Formula  Symmetry  Case  Functional  Remark  Result
cubic MgMnCr$_4$O$_8$  F-43m  -  ML-r2SCAN+U  -  m$_h$* 5.4 m_e
monoclinic Li$_2$CaMgCu$_2$Se$_2$S$_2$  Pm  -  ML-r2SCAN meta-GGA  -  enthalpy of formation -1.27 eV atom⁻¹
Si (111) grown on TlBiS$_2$ (0001)  -  -  ML-r2SCAN+rVV10  this method failed a lab check  work of separation 0.80 J/m2
Ia-3 Mg3P2(110) on Fm-3m GeTe(110)  -  -  ML-r2SCAN+rVV10 with HSE06 band edges  -  valence band discontinuity ΔE$_v$ (positive if higher in Mg$_3$P$_2$) -1.61 eV
orthorhombic CuGaSeS  I2$_1$2$_1$2$_1$  at 300 K  ML-r2SCAN meta-GGA  -  isotopically pure lattice thermal conductivity 7.2 W/(m·K)
1L SnS contacted by HfN (100)  -  -  ML-r2SCAN+rVV10 with HSE06 band edges  this method failed a lab check  E$_c$ − E$_F$ at the interface 0.52 eV
tetragonal ordered ZnSn$_{0.5}$Si$_{0.5}$As$_2$  I-4  substitutional Sb on the Sn site (Sb$_{\mathrm{Sn}}$)  ML-HSE06 hybrid DFT  further charges may be stable  (+/0) donor level above the valence band 1.16 eV
a-SiO$_2$-SrO-Na$_2$O (23.3 mol% SrO and 11.1 mol% Na$_2$O, balance SiO$_2$)  -  -  ML-r2SCAN meta-GGA  a learned potential made the glass  total dielectric constant (electronic + ionic) 6.91
hexagonal GaP  P6$_3$mc  substitutional Sn on the Ga site (Sn$_{\mathrm{Ga}}$)  ML-r2SCAN+rVV10 with HSE06 band edges  further charges may be stable  (+/0) donor level above the valence band 2.04 eV
trigonal Tl$_3$Mn$_2$SnF$_9$  P-3m1  -  ML-r2SCAN+U  -  B$_0$ 62 GPa
monoclinic BeAs$_2$  C2/c  (11-1) facet, from the bulk band edges  ML-r2SCAN meta-GGA  -  valence band maximum below the vacuum level 4.87 eV
orthorhombic Ba$_2$Al$_2$Te$_5$  Aea2  -  ML-r2SCAN meta-GGA  -  m$_h$* 0.94 m_e
trigonal Ba$_3$ZnNb$_2$O$_9$  P-3m1  substitutional La on the Ba site (La$_{\mathrm{Ba}}$), in the growth that favours it most  ML-r2SCAN with HSE06 band edges  further charges may be stable  formation energy (E$_F$ = E$_g$/2) -1.10 eV
FePt (001) on AuI (001)  -  -  ML-r2SCAN+rVV10 with HSE06 band edges  this method failed a lab check  E$_c$ − E$_F$ at the interface 1.65 eV
Si0.8125Ge0.1875/Si0.4375Ge0.5625 on GaAs(001)  -  -  ML-HSE06+SOC  this method failed a lab check  valence band discontinuity ΔE$_v$ (positive if higher in Si$_{0.8125}$Ge$_{0.1875}$) -0.19 eV
a-La$_{0.44}$Al$_{0.41}$Ba$_{0.15}$O$_{0.84}$N$_{0.39}$  -  -  ML-r2SCAN meta-GGA  a learned potential made the glass  total dielectric constant (electronic + ionic) 19.2